A fitted model's guesses (not first-principles results).

1. MgSrCa$_{2}$Sb$_{2}$O (Imm2): ML-r²SCAN and r²SCAN+rVV10 ε(0) 16.2
2. Tl3Sc2PaS6 (C2/m): ML-r²SCAN+rVV10 plasma frequency ω$_{p}$ 1.44 eV
3. PdGa5 on InP(001): ML-r²SCAN with HSE06 band edges (remark: this method failed a lab check) barrier height Φ$_{Bn}$ 0.40 eV
4. In$_{2}$TeSe$_{4}$ (I4/m), Se$_{Te}$ defect, in the growth that favours it most: ML-r²SCAN+rVV10 with HSE06 band edges (remark: further charges may be stable) defect formation energy at mid-gap 0.12 eV
5. a-Zr-C (25 at.% C, balance Zr, 2.153 g/cm3): ML-r²SCAN+rVV10 (remark: a learned potential made the glass) per-atom formation energy -0.20 eV/atom
6. Mo$_{2}$SF$_{8}$ (C2/m): ML-r²SCAN+U+rVV10 conduction-band effective mass 2.74 m0
7. Ti$_{5}$MoSn$_{2}$ (P4$_{2}$/mcm): ML-r2SCAN meta-GGA bulk elastic modulus 128 GPa
8. CaSO$_{4}$ (Cmcm), C$_{O}$ defect: ML-r²SCAN with HSE06 band edges (remark: further charges may be stable) transition level ε(+/0) measured from the VBM 3.09 eV